Surrogate-model predictions

## Hf0.5Zr0.5O2 in hafnia's polar orthorhombic form, with Hf and Zr in alternate (001) planes, Mg_Hf-V_Hf pair
estimated HSE06 results
energy lowering upon pairing, Mg_Hf(-2) + v_Hf(0) → Mg_Hf–v_Hf(-2): 0.75 eV

## wurtzite GaN, La_Ga-Mn_Ga complex
ML-HSE06 results
charge-conserving binding energy for La_Ga(0) + Mn_Ga(+1) → La_Ga–Mn_Ga(+1): 0.41 eV

## polar orthorhombic HfO2, K_i-Na_i pair
surrogate HSE06 results
binding energy evaluated at mid-gap: -0.04 eV

## monoclinic ZrO2, Ge on Zr's site next to In on Zr's site
ML-predicted HSE06 results
energy gain upon Ge_Zr(+1) + In_Zr(0) → Ge_Zr–In_Zr(+1): 0.42 eV

## 4H-SiC, Si_C-Cr_i complex
ML-predicted HSE06 results
binding energy of the pair in charge state +3: 0.96 eV

## α-Al2O3, nearest-neighbor pair of tellurium substituting for oxygen and cadmium in place of one aluminum atom
ML-predicted HSE06 results
binding energy (positive if they attract) (Cd_Al(-1) + Te_O(0) → Cd_Al–Te_O(-1)): 0.3 eV

## w-AlN, complex of substitutional lanthanum on the aluminum sublattice and a vacancy on the nitrogen site
ML-HSE06 results
complex binding energy, La_Al(0) + v_N(-2) → La_Al–v_N(-2): 2.22 eV